ML estimates for known or invented materials

Within ML-HSE06, a Sn atom occupying a Sb lattice site in hexagonal Ba3SbN [No. 194] (remark: further charges may be stable) is found to have a (-1/0) acceptor level above the valence band of 0.50 eV.

A Pb atom occupying a Bi lattice site in rhombohedral BiScB2O6 [No. 148] was studied in ML-r2SCAN with HSE06 band edges (remark: further charges may be stable), where its (-1/0) acceptor level above the valence band equals 1.31 eV.

Li on Hg's site in HgGa4As4Se [R3m] was studied in ML-HSE06 (remark: further charges may be stable), where its (-1/0) acceptor level above the valence band equals 0.00 eV.

Within ML-r2SCAN with HSE06 band edges, a N atom occupying a S lattice site in tetragonal PtS [No. 84] (remark: further charges may be stable) is found to have a (-1/0) acceptor level above the valence band of 0.44 eV.

Within ML-HSE06, an O atom occupying a P lattice site in cubic PtP2 [No. 205] (remark: further charges may be stable) is found to have a (-1/0) acceptor level above the valence band of 1.15 eV.

Within ML-r2SCAN+rVV10 with HSE06 band edges, the Na vacancy in tetragonal Na4CdCu4Si4Hg3Te16 [No. 129] (remark: further charges may be stable) is found to have a (-1/0) acceptor level above the valence band of 0.05 eV.

P on S's site in Cs2S2 [P-62m] was studied in ML-DD-RSH-CAM (remark: further charges may be stable), where its (-1/0) acceptor level above the valence band equals 2.83 eV.

Cu vacancy in CuZn2InSe4 [I-42m] was studied in ML-DD-RSH-CAM (remark: further charges may be stable), where its (-1/0) acceptor level above the valence band equals 0.20 eV.

Within ML-HSE06, a F atom occupying a Te lattice site in tetragonal InHg2LiTe4 [No. 82] (remark: further charges may be stable) is found to have a (-1/0) acceptor level above the valence band of 0.77 eV.

A C atom occupying a N lattice site in orthorhombic AlZnON [No. 26] was studied in ML-r2SCAN with HSE06 band edges (remark: further charges may be stable), where its (-1/0) acceptor level above the valence band equals 1.82 eV.

The S vacancy in rhombohedral Ga4CdAs4S [No. 160] was studied in ML-r2SCAN with HSE06 band edges (remark: further charges may be stable), where its (-1/0) acceptor level above the valence band equals 1.12 eV.

Within ML-r2SCAN with HSE06 band edges, Li on Zn's site in Cu2ZnSiTeS3 [Cm] (remark: further charges may be stable) is found to have a (-1/0) acceptor level above the valence band of 0.08 eV.